amorphous 76.9ZrO2·9.9Al2O3·13.2MgO was studied in ML-r2SCAN+rVV10 (remark: a learned potential made the glass), where its elastic modulus equals 140 GPa.